# Neural-network predictions (not calculations)

At the ML-r²SCAN+rVV10 level, C4H2F2N2S3 (space group No. 44) shows a m*_DOS (electrons) of 6 m_0.
At the ML-r²SCAN+U shifted to the HSE06 gap level, ScNaK2OF5 (space group No. 107) shows a direct absorption onset at α = 1 μm⁻¹ of 5.2 eV.
At the ML-r²SCAN level, Ca2LaP4Rh3 (space group I4/mmm) shows an elastic constant C33 of 175 GPa.
At the ML-r²SCAN+U level, ScMn2ZnO6 (space group No. 1) shows a vib. free energy (50 K) of 68 meV/atom.
According to ML-r²SCAN+rVV10, TaK5S4Br2 (space group No. 38) has a cohesive energy of the solid of 3.9 eV atom⁻¹.
According to ML-r²SCAN, Pt4Pd4CuLaLi5 (space group No. 65) has a minimum unscreened plasma frequency of 3.6 eV.
According to ML-r²SCAN shifted to the HSE06 gap, BiLaO2Te (space group No. 107) has a refractive index in the long-wavelength limit of 3.0.
At the ML-r²SCAN+U+rVV10 level, Fe2SBr2 (space group No. 63) shows a m*_DOS (electrons) of 6 m_0.